Machine-learning estimates, not calculations

We ran surrogate r²SCAN+rVV10 on the NdMg₂(110)/PdHg(110) interface and found that its W_sep is 2.32 J/m².
We ran surrogate r²SCAN+rVV10 on Fddd TiGe2(010) on P63/mmc SrAgP(0001) (remark: this method failed a lab check: work of separation) and found that its W_sep is 1.75 J/m².